Within ML-r²SCAN with HSE06 band edges, a film of HfPt3 on AlN(0001) (remark: this method failed a lab check) is found to have an n-type Schottky barrier of 3.03 eV.

Within ML-r²SCAN with HSE06 band edges, CuS2 on Si(110), with segregated As (remark: this method failed a lab check) is found to have an n-type Schottky barrier of 0.10 eV.